At the ML-r2SCAN level, Fe₅Rh₂₄Sr₂TcZn₁₂ in No. 204 shows a permittivity at 633 nm (ε1) of -3.9. At the ML-r2SCAN level, AuCuZn₆ in No. 123 shows a permittivity at 633 nm (ε1) of -24.7. According to ML-r2SCAN, Al₂Sc₂Sn₆Sr₇Zn₂ in No. 139 has a permittivity at 633 nm (ε1) of 5.6. At the ML-r2SCAN level, Ca3Sc3MnCo13B13 in Cmmm shows a permittivity at 633 nm (ε1) of 2.1. At the ML-r2SCAN level, Sr3Sb11 in Immm shows a permittivity at 633 nm (ε1) of -8.0. At the ML-r2SCAN level, Ge₂PtY in No. 71 shows a permittivity at 633 nm (ε1) of 7.3. According to ML-r2SCAN+rVV10, Bi₃BrK₂Na₆ in No. 107 has a permittivity at 633 nm (ε1) of 5.9. At the ML-r2SCAN level, CaCu2PdB in P4/mmm shows a permittivity at 633 nm (ε1) of -2.2. At the ML-r2SCAN+rVV10 level, Sc₂SiTe in No. 141 shows a permittivity at 633 nm (ε1) of 6.1. According to ML-r2SCAN, Al₂I₂Nb in No. 12 has a permittivity at 633 nm (ε1) of 8.5. At the ML-r2SCAN level, Ba₇In₃N₂ in No. 65 shows a permittivity at 633 nm (ε1) of 2.8. According to ML-r2SCAN, HfV₅ in No. 2 has a permittivity at 633 nm (ε1) of 1.9. At the ML-r2SCAN level, Si₆Ti₂V in No. 21 shows a permittivity at 633 nm (ε1) of 11.0. At the ML-r2SCAN level, CaRu₃Ta₂ in No. 164 shows a permittivity at 633 nm (ε1) of 9.9. At the ML-r2SCAN+rVV10 level, CoS₃Y₄ in No. 166 shows a permittivity at 633 nm (ε1) of 1.0. According to ML-r2SCAN, Cu₂GeMg₂Sc₂Zn in No. 115 has a permittivity at 633 nm (ε1) of -1.7.